Approximate values from a learned model (not simulated directly)

| Formula | Functional | Remark | VBM of the first layer relative to the second layer [eV] |
|---|---|---|---|
| Ga0.4375In0.5625P/InAs grown on GaSb(001) | ML-HSE06 with spin–orbit coupling | this method failed a lab check | -0.06 |
| CdS0.375Se0.5625Te0.0625/MgTe0.5S0.5 grown on ZnTe(001) | ML-HSE06 with spin–orbit coupling | this method failed a lab check | -0.01 |